ML-r2SCAN predicts that a neutral N-site vacancy (V_N) in rhombohedral CmBN2 (R-3c) (nitrogen chemical potential at its upper limit) has a formation energy E_f of 4.35 eV.